Estimates, from a fitted model

Columns: ML-estimated rigidity modulus [GPa]; ML-estimated thermal conductivity κ [W/m·K]; ML-estimated modulus of compression [gigapascals]; ML-estimated formation enthalpy [eV/atom]
CCoHf2: 90 20 176 -0.67
Al2Ni: 55 90 122 -0.47
Cd2PSb3Si2: 27 2.8 62 -0.08
Ni3O30Se9Tl4: 22 1.6 38.1 -0.92
MnAlSi2: 90 11 143 -0.28